Estimates for ideal, clean interfaces

{"formula": "Pt(110) deposited on BeTe(111)B", "xc": "ML-estimated r²SCAN+rVV10", "remark": "this method failed a lab check: work of separation", "W_sep [J m-2]": 2.5}
{"formula": "NbRu(101) deposited on ScSi(111)", "xc": "ML-estimated r²SCAN+rVV10", "W_sep [J m-2]": 3.5}
{"formula": "Cs2O(0001) deposited on CaCd2P2(0001)", "xc": "ML-estimated r²SCAN+rVV10", "W_sep [J m-2]": 0.4}
{"formula": "Ti2C(110) deposited on SiC(110) [F-43m]", "xc": "ML-estimated r²SCAN+rVV10", "remark": "this method failed a lab check: work of separation", "W_sep [J m-2]": 5}
{"formula": "Na(110) on NiGe(111) (MnP structure)", "xc": "ML-estimated r²SCAN+rVV10", "remark": "this method has passed no lab check, and failed one on pairs that react", "W_sep [J m-2]": 1.3}
{"formula": "P21/c Pd7Se2(100) on P63/mmc Re(10-10)", "xc": "ML-estimated r²SCAN+rVV10", "W_sep [J m-2]": 3.8}
{"formula": "CuAu(101) on TiO2-ended SrTiO3(001) (cubic perovskite structure)", "xc": "ML-estimated r²SCAN+rVV10", "remark": "this method failed a lab check: a work of adhesion's change between two substrates", "W_sep [J m-2]": 1.1}
{"formula": "Ta(110)/aluminium diboride-structured YB2(10−11) interface", "xc": "ML-estimated r²SCAN+rVV10", "remark": "this method has passed no lab check, and failed one on pairs that react", "W_sep [J m-2]": 3.4}
{"formula": "tetragonal GeO2(100) deposited on NbBO4(110)", "xc": "ML-estimated r²SCAN+rVV10", "W_sep [J m-2]": 1.5}
{"formula": "I41/amd Sn(110) on I4/mmm CaO2(001)", "xc": "ML-estimated r²SCAN+rVV10", "remark": "this method failed a lab check: work of separation", "W_sep [J m-2]": 1.4}
{"formula": "Zn(0001) on B-ended MgB2(10−14) (aluminium diboride structure)", "xc": "ML-estimated r²SCAN+rVV10", "remark": "this method has passed no lab check, and failed one on pairs that react", "W_sep [J m-2]": 1.4}
{"formula": "Cu3Al(021) deposited on KH(100)", "xc": "ML-estimated r²SCAN+rVV10", "remark": "this method failed a lab check: work of separation", "W_sep [J m-2]": 1.1}
{"formula": "Fe(100) deposited on rhombohedral Al2O3(0001)", "xc": "ML-estimated r²SCAN+rVV10", "remark": "this method failed a lab check: work of separation", "W_sep [J m-2]": 1.2}
{"formula": "Al(001) on WO3(−101) (monoclinic tungsten trioxide structure)", "xc": "ML-estimated r²SCAN+rVV10", "remark": "this method failed a lab check: a work of adhesion's change between two substrates", "W_sep [J m-2]": 1.2}
{"formula": "NiMnSb(110) deposited on Ni3P(100)", "xc": "ML-estimated r²SCAN+rVV10", "W_sep [J m-2]": 2.9}
{"formula": "Pt2Si(101) deposited on SrGd2O4(100)", "xc": "ML-estimated r²SCAN+rVV10", "remark": "this method failed a lab check: work of separation", "W_sep [J m-2]": 1}
{"formula": "Fm-3m Co(111) on I-42d CuBSe2(110)", "xc": "ML-estimated r²SCAN+rVV10", "remark": "this method failed a lab check: work of separation", "W_sep [J m-2]": 1.8}
{"formula": "Ti5Si4(101) deposited on YN(100)", "xc": "ML-estimated r²SCAN+rVV10", "remark": "this method failed a lab check: work of separation", "W_sep [J m-2]": 1.5}
{"formula": "CoAl(110) deposited on GaAs(110)", "xc": "ML-estimated r²SCAN+rVV10", "remark": "this method failed a lab check: work of separation", "W_sep [J m-2]": 1.9}
{"formula": "P6/mmm LaCu2(10-11) on Fm-3m Au(111)", "xc": "ML-estimated r²SCAN+rVV10", "W_sep [J m-2]": 2.6}
{"formula": "Nb6C5(11-1) deposited on AuSn(10-10)", "xc": "ML-estimated r²SCAN+rVV10", "W_sep [J m-2]": 2.4}
{"formula": "NbPd3(112) deposited on Nb(111)", "xc": "ML-estimated r²SCAN+rVV10", "W_sep [J m-2]": 3.9}
{"formula": "Ni3Si(111) deposited on AlSb(111)B", "xc": "ML-estimated r²SCAN+rVV10", "remark": "this method failed a lab check: work of separation", "W_sep [J m-2]": 2.3}
{"formula": "LuIr2(111) deposited on Al(100)", "xc": "ML-estimated r²SCAN+rVV10", "W_sep [J m-2]": 4.2}